Neural-network predictions for materials that may not exist (not simulated directly).

ML-r2SCAN+rVV10 gives SnSeO₂ [P-42₁m, No. 113] a widest phonon gap of 73 cm-1.

ML-r2SCAN+rVV10 predicts that CaMg2As2 [P-3m1] has a widest phonon gap of 8 cm-1.

ML-r2SCAN meta-GGA predicts that CsUO2(BrO3)3 [R-3c] has a widest phonon gap of 229 cm-1.

ML-r2SCAN meta-GGA predicts that Ba₃SrY₄ [Pm-3m, No. 221] has a widest phonon gap of 10 cm-1.

ML-r2SCAN+U gives Y2NiSiO6 [I41/acd] a widest phonon gap of 163 cm-1.

ML-r2SCAN meta-GGA gives Sc₃Co₂Si₃ [Cmcm, No. 63] a widest phonon gap of 15 cm-1.

ML-r2SCAN+U gives Ba₂ZnF₆ [Cmce, No. 64] a widest phonon gap of 16 cm-1.

ML-r2SCAN+U predicts that Rh2VBa6 [P42/mnm] has a widest phonon gap of 57 cm-1.

ML-r2SCAN meta-GGA predicts that Zr₃Ni₄Pb₄ [I-43m, No. 217] has a widest phonon gap of 17 cm-1.

ML-r2SCAN+U predicts that MgFe₃(P₂O₇)₂ [P2₁/c, No. 14] has a widest phonon gap of 211 cm-1.

ML-r2SCAN+rVV10 predicts that SnAuCr [P6₃/mmc, No. 194] has a widest phonon gap of 14 cm-1.

ML-r2SCAN+U+rVV10 gives FeIrCl₆ [P-31c, No. 163] a widest phonon gap of 27 cm-1.